formula  functional  remark  electron barrier [eV]
cubic CoSi2 (111) deposited on orthorhombic CaTiO3 (010), lattice match 4  ML-r²SCAN+rVV10 with HSE06 band edges  this method failed a lab check  0.3
orthorhombic TaNi3 (001) deposited on monoclinic PbTi3O7 (100)  ML-r²SCAN+rVV10 with HSE06 band edges  this method failed a lab check  0.7
TiSi2 (010) (Cmcm) deposited on rhombohedral KPrTe2 (10-14)  ML-r²SCAN+rVV10 with HSE06 band edges  this method failed a lab check; 4f levels left out  0.4
cubic V (110) deposited on tetragonal HfSiO4 (101)  ML-r²SCAN+rVV10 with HSE06 band edges  this method failed a lab check  2.5
hexagonal Ru (0001) deposited on orthorhombic ZnO2H2 (101)  ML-r²SCAN+rVV10 with HSE06 band edges  this method failed a lab check  1.4
rhombohedral LiPb (10-11) deposited on hexagonal MoSe2 (0001)  ML-r²SCAN+rVV10 with HSE06 band edges  this method failed a lab check  0.3
orthorhombic ZrSi2 (010) deposited on hexagonal BaAgSb (10-10)  ML-r²SCAN+rVV10 with HSE06 band edges  this method failed a lab check  0.5
P6/mmm AlB2(10-11) on P-3m1 SrMg2N2(10-11)  ML-r²SCAN+rVV10 with HSE06 band edges  this method failed a lab check  1.6
cubic TiRu (110) deposited on trigonal Ba5Ta4O15 (0001)  ML-r²SCAN+rVV10 with HSE06 band edges  this method failed a lab check  0.3
cubic YZn (110) deposited on cubic SrMnO3 (110)  ML-r²SCAN+rVV10 with HSE06 band edges  this method failed a lab check  0.0
orthorhombic AuSn4 (110) deposited on cubic LaN (100)  ML-r²SCAN+rVV10 with HSE06 band edges  this method failed a lab check  -0.4
cubic TiIr3 (100) deposited on orthorhombic As2SO6 (001)  ML-r²SCAN+rVV10 with HSE06 band edges  this method failed a lab check  2.9